Machine-learning estimates, not calculations

a film of CaO (100) [Fm-3m] on BiO2 (100) [C2/c] was studied in ML-estimated r2SCAN+rVV10, where its work of separation per unit area equals 0.54 J m-2. Within ML-estimated r2SCAN+rVV10, a film of Mo5Ge3 (110) [I4/mcm] on MgWO4 (010) [P2/c] (remark: this method failed a lab check: work of separation) is found to have a work of separation per unit area of 0.98 J m-2. a film of FeNi3 (111) [Pm-3m] on Rh2P (111) [Fm-3m] was studied in ML-estimated r2SCAN+rVV10, where its work of separation per unit area equals 3.02 J m-2. ReO3 (110) with an In (101) overlayer was studied in ML-estimated r2SCAN+rVV10 (remark: this method has passed no lab check, and failed one on pairs that react), where its interface separation energy equals 0.83 J m-2. Within ML-estimated r2SCAN+rVV10, a film of Ni2Ge (001) [Pnma] on TiH2 (101) [I4/mmm] is found to have a work of separation per unit area of 2.88 J m-2. a film of TiGe2 (010) [Fddd] on Mg (0001) [P63/mmc] was studied in ML-estimated r2SCAN+rVV10, where its work of separation per unit area equals 1.43 J m-2. a film of Ru5Si3 (110) [Pbam] on Ta2AlC (0001) [P63/mmc] was studied in ML-estimated r2SCAN+rVV10, where its work of separation per unit area equals 5.47 J m-2. a film of Cr2AlC (0001) [P63/mmc] on Cr3C (001) [Pnma] was studied in ML-estimated r2SCAN+rVV10, where its work of separation per unit area equals 6.07 J m-2. a film of Zn2PN3 (100) [Cmc21] on RuAl2 (101) [Fddd] was studied in ML-estimated r2SCAN+rVV10, where its work of separation per unit area equals 1.97 J m-2. Within ML-estimated r2SCAN+rVV10, a film of Ru5Si3 (010) [Pbam] on Ge (100) [Fd-3m] (remark: this method failed a lab check: work of separation) is found to have a work of separation per unit area of 3.41 J m-2. P63/mmc AlTi4N3(0001) on Pnma LaBO3(101) was studied in ML-estimated r2SCAN+rVV10 (remark: this method failed a lab check: work of separation), where its work of separation per unit area equals 1.48 J m-2. Within ML-estimated r2SCAN+rVV10, a film of Fe (110) [Im-3m] on LaOF (101) [P4/nmm] (remark: this method failed a lab check: work of separation) is found to have a work of separation per unit area of 1.29 J m-2. Zr-terminated SrZrO3 (101) with an Y (0001) overlayer was studied in ML-estimated r2SCAN+rVV10 (remark: this method failed a lab check: a work of adhesion's change between two substrates), where its interface separation energy equals 1.73 J m-2. Within ML-estimated r2SCAN+rVV10, a film of Nb4O5 (201) [P42/nmc] on CdCl2 (0001) [R-3m] (remark: this method failed a lab check: work of separation) is found to have a work of separation per unit area of 0.46 J m-2. Within ML-estimated r2SCAN+rVV10, a film of VH2 (111) [Fm-3m] on ScPd3 (100) [Pm-3m] is found to have a work of separation per unit area of 2.53 J m-2. a film of Ho2O3 (110) [Ia-3] on Dy2O3 (110) [Ia-3] was studied in ML-estimated r2SCAN+rVV10, where its work of separation per unit area equals 2.78 J m-2.